Properties predicted by machine learning for materials that may not exist (not simulated directly):

ML-r²SCAN+rVV10 run on (221) Sc2NiCu surface in Pm-3m finished: work function = 3.37 eV
ML-r²SCAN+rVV10 run on (011) TaFS surface in Immm finished: work function = 4.82 eV
ML-DFT (r2SCAN) run on (110) Y4ScAg surface in P4/mmm finished: work function = 3.20 eV
ML-DFT (r2SCAN) run on (11-20) BaPt2Cu3 surface in P6/mmm finished: work function = 3.50 eV
ML-r²SCAN+rVV10 run on LiBi2Te4 in R-3m, (0001) surface finished: work function = 5.63 eV
ML-DFT (r2SCAN) run on (310) GaNi4Al8 surface in I4/mmm finished: work function = 4.42 eV
ML-r²SCAN+rVV10 run on (131) In12Bi4Ir2RuRh2 surface in Amm2 finished: work function = 4.25 eV
ML-DFT (r2SCAN) run on (0001) CaZrO surface in P-3m1 finished: work function = 3.42 eV